Estimates, from a fitted model

Columns: ML-estimated forbidden gap [eV]; ML-estimated formation enthalpy [eV/atom]
Ba2As4Te9Pb3O24 3.23, -1.41
CuGeSeO 1.67, -0.74
Hg0.25Zn0.75S0.5Se0.5 1.96, -0.75
Ge0.9Si0.1Te 0.69, -0.20
trigonal Sr0.98Ba0.02Cd2Sb2 (No. 164) 0.40, -0.55
MoRu2SeO7 1.31, -1.29
Zr2N2O 2.89, -2.43
Gd0.26Er0.74VO4 3.62, -3.17